A fitted model's guesses for possibly hypothetical materials (not simulated directly)

Formula	Symmetry	System	Method	Result
Sr3HfO5	Fm-3m	(100) slab, from the bulk band edges	ML-DFT-HSE06	VBM depth below vacuum 4.65 eV
Al72PoO71N24	Cm	temperature: 300	ML-DFT-r2SCAN	average LTC at 300 K excluding isotope scattering, from r2SCAN Boltzmann transport calculations 25.7 W m⁻¹ K⁻¹